Within ML-r2SCAN, orthorhombic BaPrAlO<sub>4</sub> in P2<sub>1</sub>2<sub>1</sub>2<sub>1</sub>, no. 19 (T = 300 K) is found to have an isotopically pure κ<sub>ph</sub> of 2.5 W/mK.
Within ML-r2SCAN, rhombohedral lithium gallate in R-3m, no. 166 is found to have a directionally averaged lattice thermal conductivity κ<sub>l</sub> at 300 K for a monoisotopic composition (Peierls–Boltzmann equation, r2SCAN) of 11 W/mK.
triclinic GdTm<sub>3</sub>TaSb<sub>3</sub>O<sub>16</sub> in P1, no. 1 was studied in ML-r2SCAN, where its directionally averaged lattice thermal conductivity κ<sub>l</sub> at 300 K for a monoisotopic composition (Peierls–Boltzmann equation, r2SCAN) equals 4 W/mK.
orthorhombic SrNiSnO<sub>4</sub> in Imma, no. 74 (T = 300 K) was studied in ML-r2SCAN+U, where its isotopically pure κ<sub>ph</sub> equals 5 W/mK.
triclinic Na<sub>3</sub>Ga<sub>4</sub>AgTe<sub>6</sub>Se<sub>2</sub> in P-1, no. 2 (T = 300 K) was studied in ML-r2SCAN+rVV10, where its isotopically pure κ<sub>ph</sub> equals 0.4 W/mK.
monoclinic Rb<sub>3</sub>MnS<sub>3</sub> in P2<sub>1</sub>/c, no. 14 (T = 300 K) was studied in ML-r2SCAN+rVV10, where its isotopically pure κ<sub>ph</sub> equals 0.6 W/mK.
Within ML-r2SCAN, tetragonal AgBiGeS<sub>4</sub> in I-4, no. 82 (T = 300 K) is found to have an isotopically pure κ<sub>ph</sub> of 0.6 W/mK.
Within ML-r2SCAN, Cs2Cu3NiAg6O8 in P21/c is found to have a directionally averaged lattice thermal conductivity κ<sub>l</sub> at 300 K for a monoisotopic composition (Peierls–Boltzmann equation, r2SCAN) of 1.3 W/mK.
Within ML-r2SCAN, monoclinic NaNb<sub>13</sub>O<sub>33</sub> in C2/m, no. 12 (T = 300 K) is found to have an isotopically pure κ<sub>ph</sub> of 3 W/mK.
Within ML-r2SCAN, monoclinic ordered Sr<sub>0.4</sub>Ca<sub>0.6</sub>Sc<sub>2</sub>O<sub>4</sub> in P2<sub>1</sub>/c, no. 14 (T = 300 K) is found to have an isotopically pure κ<sub>ph</sub> of 3 W/mK.
Within ML-r2SCAN, Ba3Sn2O7 in Cmc21 is found to have a directionally averaged lattice thermal conductivity κ<sub>l</sub> at 300 K for a monoisotopic composition (Peierls–Boltzmann equation, r2SCAN) of 2.9 W/mK.
AgZn2TlS4 in I-42m was studied in ML-r2SCAN, where its directionally averaged lattice thermal conductivity κ<sub>l</sub> at 300 K for a monoisotopic composition (Peierls–Boltzmann equation, r2SCAN) equals 2.9 W/mK.